Estimates, from a fitted model

ML-estimated band gap E_g [eV]:
MgIn₂Ge₀.₀₅Si₀.₉₅S₆: 3.1
La₃Si₀.₈Ge₀.₂AgS₇: 2.7
Cr₀.₉₅Ga₀.₀₅F₃: 4.0
Sr₂LaTaO₆: 4.6
Ga0.9Sb1.1Se0.015: 0.61
cubic VCu₃As₄ (space group P4̄3m, #215): 0.70
La3HgInS7: 2.5
K₂Pd₀.₇Co₀.₃Br₄: 1.5
TlSmSe₂: 1.5
Sc₀.₄₇In₀.₅₃N: 2.3
rhombohedral CuGa₀.₂V₀.₈O₂ (space group R3̄m, #166): 1.6
Co4V3I13O36: 2.2
Hf₀.₇₅S₂Ti₀.₂₅: 1.2
CuTeI: 1.4
Cs₀.₆₇K₀.₃₃SnI₃: 1.4
Cd₂O₃: 2.4
K1.85Rb0.15PdI6: 1.1
SrTa₂V₁.₆P₀.₄O₁₁: 2.6
CsEuAsSe3: 1.5
Zr₀.₁₅ZnSe₀.₈₅: 1.3
Fe₀.₁₇Zr₀.₅In₀.₅Se₂: 1.0
Ta₄Se₉Br₈: 1.2
InP0.8Sb0.2: 0.9
Cu3Sc6O10Br: 3.5